Machine-learning estimates, not calculations

Fm-3m PbSe(110) on F-43m BAs(110) by ML-estimated r2SCAN+rVV10 -> work of separation (WoS) 0.5 J/m^2
PaAs<sub>2</sub>(001) (P4/nmm)/Ba<sub>3</sub>SnO(111) (Pm-3m) by ML-estimated r2SCAN+rVV10 -> work of separation (WoS) 1.3 J/m^2